Neural-network predictions for real and hypothetical materials (not simulated directly)

## film of Cu(111) on fluorite-type CaF2(110)
ML-r2SCAN+rVV10 with HSE06 band edges results
electron barrier: 4.63 eV

## film of Pt(001) on tugarinovite-type MoO2(−101)
ML-r2SCAN+rVV10 results
remark: this method failed a lab check
work of separation: 1.57 J/m²

## Ba3Y3TiGa9Ir4 [P-3m1, no. 164]
ML-r2SCAN meta-GGA results
plasma frequency: 2.75 eV

## Cs5SnAs3 [Pnma, no. 62]
ML-r2SCAN meta-GGA results
electronic permittivity by r2SCAN: 6.10

## AgAsO4 [C2/c]
ML-r2SCAN meta-GGA results
electronic permittivity: 4.70

## Ga2AsSb(110) contacted by TaN
ML-r2SCAN meta-GGA results
interface energy: -0.29 J/m²

## BaF2(110)/Ta2O5(100) interface
ML-r2SCAN+rVV10 results
remark: this method failed a lab check
work of separation: 0.73 J/m²

## amorphous C75Al13N12 at 3.176 g/cm³
ML-r2SCAN+rVV10 results
remark: a learned potential made the glass
Young's modulus: 557 GPa

## K3Zr2Zn6Cu3O18(100) surface [P2/m, no. 10]
ML-r2SCAN meta-GGA results
work function: 4.67 eV

## Lu2HfO5 [Pnma, no. 62]
ML-r2SCAN meta-GGA results
electron effective mass: 0.68 electron masses

## Tl2SiAlO5 [P6/mmm, no. 191], Al_Si + Si_Al antisite pair, charge: 0
ML-r2SCAN+U results
energy to exchange two nearby atoms: 0.87 eV

## diamond(100) contacted by Mg
ML-r2SCAN meta-GGA results
interface energy: 3.50 J/m²

## Ca4(O2)F6 [Cmmm], (201) surface
ML-r2SCAN+rVV10 results
surface energy: 0.63 J/m²

## Au2MgSiTe2S2 [Cm, no. 8], V_S center
ML-r2SCAN with HSE06 band edges results
remark: further charges may be stable
transition level above valence band (0/-1): 0.85 eV

## Hg2WO3(SeO3) [Pbcm, no. 57]
ML-r2SCAN meta-GGA results
electron effective mass: 0.86 electron masses

## SrCuAs(10-10) covered by LaCu2(10-11)
ML-r2SCAN+rVV10 with HSE06 band edges results
remark: this method failed a lab check
electron barrier: 0.55 eV